Surrogate-model predictions

{"formula": "monoclinic HfO2", "sg": "P21/c", "case": "Br on O's site next to interstitial Na", "xc": "ML-estimated HSE06", "fixed-charge binding energy (q = +4) [eV]": -0.37}
{"formula": "diamond cubic Si", "sg": "Fd-3m", "case": "one Ag atom in place of a host Si atom and the C_i defect side by side", "xc": "ML-predicted HSE06", "binding energy (positive if they attract) (Fermi level at the conduction band's bottom) [eV]": 1.45}
{"formula": "InGaZnO4", "sg": "P2/m", "case": "As occupying one In site as a nearest neighbour of the O monovacancy, an ordered alloy", "xc": "estimated HSE06", "energy gain upon As_In(0) + v_O(+2) → As_In–v_O(+2) [eV]": 0.95}
{"formula": "wurtzite GaN", "case": "Ba on Ga's site next to Li on Ga's site", "xc": "estimated HSE06", "binding energy, neutral complex from neutral partners [eV]": 2.06}